Estimates, from a fitted model

# ML-estimated bulk modulus K [GPa]; ML-estimated Young modulus [GPa]; ML-estimated heat conductivity [W/(m K)]; ML-estimated formation enthalpy [eV/atom]; ML-estimated maximum zone-centre phonon frequency [cm-1]
BaMgO5Sm2 is 120, 171, 2.0, -3.5, 641
Li6FeBr8 is 25, 31.3, 1.0, -1.6, 265
AgSO2 is 33, 29.8, 0.9, -0.9, 973
Ir0.15Gd0.85Pd3B0.44 is 160, 141, 19, -0.71, 391
Sr5Zn7As8 is 57, 87, 2.4, -0.8, 208
La2SeO6 is 120, 119, 3.2, -2.7, 835
GdTl3Zn3F12 is 60, 58, 0.8, -2.7, 506
TiGe is 130, 196, 7.8, -0.68, 335
EuPd3Al0.24B0.24 is 130, 111, 16, -0.72, 324
Eu3CoMo0.2W0.8O9 is 150, 171, 2.6, -2.8, 804
SiCo0.8Ru0.2 is 210, 288, 5.8, -0.50, 451
VNiAs (Pnma) is 160, 178, 3.5, -0.46, 324
NaEu(FeAs)4 is 56, 85, 2.2, -0.49, 303
Y11Ge10 is 90, 148, 19, -1.0, 212
RbAl3 is 35, 52, 10, -0.09, 373
CsLuO2 (R-3m) is 90, 127, 2.3, -3.0, 493
Zn6CdSe7 is 62, 70, 4.1, -0.8, 230
Sb7.97Te9As0.03 is 37, 47.1, 0.9, -0.12, 162
ZrSc is 70, 85, 19, -0.12, 188
Cd0.71Be0.29Te is 47, 48.0, 1.9, -0.47, 441
Fe3MnBi5 (P63/mcm, No. 193) is 53, 60, 4.0, 0.06, 203
OsSb3 is 110, 155, 6.0, -0.19, 232
NdAuSb2 is 78, 83, 19, -0.79, 148
YSeGaO2 (Cmc21) is 90, 104, 4.6, -2.6, 648
CsVH2O4 is 22, 25.9, 1.3, -1.9, 2466
CrRb2OsCl6Br3 is 14, 17.4, 0.66, -1.3, 379
AsH5O5 is 24, 33.7, 1.9, -1.2, 3017
Cu6Bi2Mo6O27 is 80, 95, 1.7, -1.6, 923
Ga0.4NbAl0.6 is 160, 230, 12, -0.42, 404
Fe0.1Cu0.9O is 150, 105, 3.9, -0.9, 601
Ba4Na3Hf2F19 is 52, 63, 1.6, -4.0, 503
LuAlAu2 is 120, 75, 24, -0.78, 218